Machine-learning estimates for real and hypothetical materials (not calculations)

ML-r2SCAN meta-GGA gives amorphous SiO2/HfO2 with an oxide layer of Ge, at 10.9×10¹⁴ cations/cm² (remark: a learned potential made the glass; this method failed a lab check; the HfO2 is largely crystalline) a Vth shift of -0.060 V.
ML-r2SCAN+rVV10 with HSE06 band edges gives ZnSnP2 (110) grown on As2SO6 (001) a valence band offset (ZnSnP2 relative to As2SO6) of 2.57 eV.